Estimates from a network trained on simulations for materials that may not exist (not simulated directly).

compound; space group; method; mean electron effective mass [m_e]
monoclinic NiZnSc4Ge2O12; Cm; ML-r2SCAN+U; 0.92
monoclinic KLi2N2H3; Pm; ML-r²SCAN; 0.47